Estimates for ideal, clean interfaces

{"compound": "Pd₇Se₂(10-1) grown on NaAlF₄(010)", "method": "surrogate r²SCAN+rVV10", "remark": "this method failed a lab check: work of separation", "work of separation per unit area [J/m²]": 0.4}